{"formula": "HgPoO3", "sg": "#2", "xc": "ML-r²SCAN shifted to the HSE06 gap", "birefringence at long wavelengths": 0.17}
{"formula": "SrGeF6", "sg": "#166", "xc": "ML-r²SCAN shifted to the HSE06 gap", "birefringence at long wavelengths": 0.016}
{"formula": "BaLi2SiSe2S2", "sg": "#5", "xc": "ML-r²SCAN+rVV10 shifted to the HSE06 gap", "birefringence at long wavelengths": 0.04}
{"formula": "Hg2CdO2(TeO4)", "sg": "#2", "xc": "ML-r²SCAN shifted to the HSE06 gap", "birefringence at long wavelengths": 0.16}
{"formula": "CrO6H18I7", "sg": "C2/m", "xc": "ML-r²SCAN+U+rVV10 shifted to the HSE06 gap", "birefringence at long wavelengths": 0.3}
{"formula": "C24H16HgSc2N4S6Sb2", "sg": "#2", "xc": "ML-r²SCAN+rVV10 shifted to the HSE06 gap", "birefringence at long wavelengths": 0.3}
{"formula": "Rb2CaCd2O4", "sg": "#12", "xc": "ML-r²SCAN shifted to the HSE06 gap", "birefringence at long wavelengths": 0.14}
{"formula": "BAgO2", "sg": "#12", "xc": "ML-r²SCAN shifted to the HSE06 gap + spin-orbit coupling", "birefringence at long wavelengths": 0.13}